interface of AlxGa1−xAs (x = 0.6875) with Zn0.0625Cd0.625Mg0.3125S on a (001) Zn0.0625Cd0.9375S substrate | ML-HSE06 with spin–orbit coupling (remark: this method failed a lab check) | barrier height for electrons going from Al0.6875Ga0.3125As to Zn0.0625Cd0.625Mg0.3125S -0.6 eV
monolayer PtSe2 on 1T-TaSe2 | ML-r²SCAN+rVV10 with HSE06 band edges (remark: this method failed a lab check) | Schottky barrier to the conduction band 0.9 eV
Li2TlNpO5 [Immm] | ML-r²SCAN | effective mass of electrons 8 m_0
CeAl2Sn2 [P4/nmm] | ML-HSE06 | predicted band gap Eg 0.0 eV
LaSi2(01-11) [No. 164] | ML-RPBE | DFT (RPBE) adsorption energy for H* 0.0 eV
LuMgAlO4 [No. 62] | ML-r²SCAN (remark: without LO-TO splitting) | highest-frequency Γ mode without LO–TO splitting 795 cm-1
amorphous Mg–Si–Y–Ti–O–N (22.5 at.% Mg, 11.2 at.% Si, 7.6 at.% Y, 3.6 at.% Ti, 38 at.% O and 17.1 at.% N) | an ML model of a learned potential | density ρ 3.5 g/cc
amorphous Ta18.5Zr5.9Nb5O70.6 | ML-r²SCAN+rVV10 (remark: a learned potential made the glass) | E 93 GPa
BeAu contact to SiGe(110) | ML-r²SCAN | interface energy E_int 0.8 J m-2
Y7Zn3In7GeTe19 [C2/m] | ML-r²SCAN | mh* 0.5 m_0
amorphous Si17.4Zr11.7Ba6.4O64.5 | ML-r²SCAN+rVV10 (remark: a learned potential made the glass) | formation energy per atom (E_form) -3.3 eV/atom
interface of β-(AlxGa1−x)2O3 (x = 0.625) with β-Ga2O3 on a (001) β-Al0.75In0.5Ga0.75O3 substrate | an ML model of a dielectric-dependent hybrid with spin–orbit coupling (remark: this method failed a lab check) | barrier height for electrons going from β-Al1.25Ga0.75O3 to β-Ga2O3 -1.1 eV